# Learned estimates of DFT results for known or invented materials (not calculations)

## Ac3GaO6(111) slab (P-42m, No. 111)
ML-r²SCAN results
VBM depth below vacuum: 4.8 eV